# Machine-learning estimates for materials that may not exist

AgCdMn$_4$S$_8$ in Cm, #8 by ML-r²SCAN (remark: without LO-TO splitting) => highest Γ-point phonon frequency 350 1/cm
ordered Cd$_{0.25}$Zn$_{0.75}$O in Pmn2$_1$, #31 by ML-r²SCAN (remark: without LO-TO splitting) => highest Γ-point phonon frequency 542 1/cm